Within ML-PBEsol, the (331) surface of Fe5N (C2221) is found to have a work function of 4.37 eV.

Within ML-PBEsol, the (001) surface of orthorhombic Pd<sub>4</sub>AuSi (palladium gold silicide) (Pnma, #62) is found to have a work function of 4.98 eV.